Crystal; Symmetry; Method; G-modulus [GPa]
monoclinic Fe3O2F5; No. 9; ML-r2SCAN+U; 47
tetragonal Cs2V2Se3S; No. 122; ML-PBEsol; 9